1. Zn-Ni-Sn-Pt compound Zn₅Ni₃Sn₂Pt₅ (space group C2/m, no. 12): ML-r²SCAN Drude plasma frequency 4.90 eV
2. Ba₄Co₂Ni₅Rh₆Sn₃ (space group P6₃/mmc, no. 194): ML-r²SCAN Drude plasma frequency 2.09 eV
3. Ca-Sc-Pt-Ga compound CaScPtGa (space group P3̄m1, no. 164): ML-r²SCAN Drude plasma frequency 3.55 eV
4. Ba-Rh-Ag compound Ba₅RhAg₄ (space group P4/mmm, no. 123): ML-r²SCAN Drude plasma frequency 3.57 eV
5. La-Cr-Ga compound LaCrGa₅ (space group P4/mmm, no. 123): ML-r²SCAN+rVV10, from the Fermi surface direction-averaged plasma frequency 4.06 eV
6. hafnium cobalt arsenide Hf₆CoAs₂ (space group P6̄2m, no. 189): ML-r²SCAN Drude plasma frequency 3.46 eV
7. Cu-Pd-Zn compound Cu₂Pd₂Zn (space group P4/mbm, no. 127): ML-r²SCAN Drude plasma frequency 5.71 eV
8. As₃Cr₂Ge₅U₅ (space group Cmcm, no. 63): ML-r²SCAN Drude plasma frequency 1.65 eV
9. La-Zn-Sn compound La₂ZnSn₃ (space group Cm, no. 8): ML-r²SCAN Drude plasma frequency 1.71 eV
10. Ag₃Au₃Mn₃Pt₄Ru₃ (space group Immm, no. 71): ML-r²SCAN Drude plasma frequency 3.22 eV
11. Ba-Pd-Sn compound Ba₃Pd₇Sn₂ (space group R3̄m, no. 166): ML-r²SCAN Drude plasma frequency 3.24 eV
12. Ta-Fe-In compound TaFeIn (space group I4mm, no. 107): ML-r²SCAN Drude plasma frequency 3.14 eV
13. Ba-Co-Bi compound BaCo₉Bi₂ (space group R3̄m, no. 166): ML-r²SCAN Drude plasma frequency 3.15 eV
14. La4Rh2Ag (space group Cc): ML-r²SCAN, from the Fermi surface direction-averaged plasma frequency 1.61 eV
15. Y-Nb-Cu-Ru compound Y₂Nb₂Cu₇Ru₃ (space group Fmm2, no. 42): ML-r²SCAN Drude plasma frequency 2.92 eV
16. Ga8Co3Cu2As4Au (space group P2/c): ML-r²SCAN Drude plasma frequency 2.88 eV
17. VSi2Ni3IrRh2S12 (space group P3m1): ML-r²SCAN+rVV10 Drude plasma frequency 1.01 eV
18. sodium mercury telluride NaHg₂Te₄ (space group I4̄, no. 82): ML-r²SCAN+rVV10 Drude plasma frequency 2.63 eV
19. LaScSiBPd3 (space group C2/m): ML-r²SCAN Drude plasma frequency 3.21 eV
20. Ba-Ga-Cu-Ir compound BaGa₄Cu₆Ir (space group Pmm2, no. 25): ML-r²SCAN Drude plasma frequency 4.16 eV
21. Y3Ir4Ge13 (space group Fddd): ML-r²SCAN Drude plasma frequency 2.09 eV
22. Mg3Ag5In (space group P63/mcm): ML-r²SCAN Drude plasma frequency 6.16 eV
23. La2Co2AlC (space group C2): ML-r²SCAN Drude plasma frequency 1.84 eV
24. Mn-V-Rh compound Mn₅VRh₆ (space group Immm, no. 71): ML-r²SCAN Drude plasma frequency 3.32 eV